Estimates, from a fitted model

ML-estimated thermal conductivity [W/mK]
LuORuSe2: 1.90
Al₇K₆O₂₅P₇: 2.32
Bi₀.₈₇Sb₀.₁₃: 8.6
HSi₂: 18.1
tetragonal As₂EuSi [No. 129]: 2.96
BiGeTe₃: 0.71
NiTi₀.₇Er₀.₃S₃: 1.54
MnP₂Rb₄S₈: 0.91